Within ML-r²SCAN, orthorhombic CuAgSb2 (Cmcm, no. 63) (remark: without LO-TO splitting) is found to have a highest zone-center phonon frequency of 187 cm⁻¹.